Output of a DFT surrogate for known or invented materials (not calculations)

ML-r²SCAN+rVV10 with HSE06 band edges run on Na(110) on GaPO4(01−12) (berlinite structure) finished: n-type SBH = 1.69 eV
ML-r²SCAN+rVV10 with HSE06 band edges run on Al3Sc(111) on LiTaO3(10−10) (lithium niobate structure) finished: n-type SBH = 0.79 eV
ML-r²SCAN+rVV10 with HSE06 band edges run on TiAl(101) on a MgSiN2(010) substrate finished: n-type SBH = 2.49 eV
ML-r²SCAN+rVV10 with HSE06 band edges run on W(110) on a LiYF4(101) substrate finished: n-type SBH = 3.90 eV